Within ML-r2SCAN meta-GGA, Zn15SnP8N24 [P1, #1] is found to have an electron band mass of 0.8 m_0. Within ML-r2SCAN meta-GGA, Y2Zr5O13 [R3, #146] is found to have an electron band mass of 3 m_0. CeTh7O16 [R-3m, #166] was studied in ML-HSE06 with spin-orbit coupling where it matters, over all directions, where its electron band mass equals 11 m_0. Rb2BaCdF6 [Fm-3m, #225] was studied in ML-r2SCAN+U, where its electron band mass equals 0.5 m_0. Zn2Hg2SeS3 [R3m] was studied in ML-r2SCAN+rVV10, where its electron band mass equals 0.09 m_0. Within ML-HSE06 with spin-orbit coupling where it matters, over all directions, ZnAl4P4S [R3m, #160] is found to have an electron band mass of 0.4 m_0. CaSO4 [C2/c] was studied in ML-r2SCAN meta-GGA, where its electron band mass equals 0.6 m_0. SrCu2SiSe4 [I222, #23] was studied in ML-r2SCAN meta-GGA, where its electron band mass equals 0.4 m_0. Within ML-r2SCAN meta-GGA, potassium metasilicate (K2SiO3) [Cmce, #64] is found to have an electron band mass of 0.5 m_0. Sr2ZnGe2O7 melilite was studied in ML-r2SCAN meta-GGA, where its electron band mass equals 0.4 m_0. C16H13NO4 [Cmc2_1, #36] was studied in ML-r2SCAN+rVV10, where its electron band mass equals 7 m_0. Within ML-r2SCAN meta-GGA, RuOF [R-3m] is found to have an electron band mass of 4 m_0. Ra2AsCl [C2/m, #12] was studied in ML-r2SCAN+rVV10, where its electron band mass equals 0.5 m_0. Within ML-r2SCAN+U, Zn4CoCuO6 [C2/m, #12] is found to have an electron band mass of 1.8 m_0. Cs2TlGdCl6 [Fm-3m, #225] was studied in ML-r2SCAN+U+rVV10, where its electron band mass equals 10 m_0. Ba2GeSe2S2 [P2_1/m, #11] was studied in ML-r2SCAN+rVV10, where its electron band mass equals 0.7 m_0.